Learned estimates of DFT results for real and hypothetical materials (not simulated directly):

Within ML-r2SCAN, Ti5TaRh6 [Immm] is found to have a bulk modulus of 214 GPa.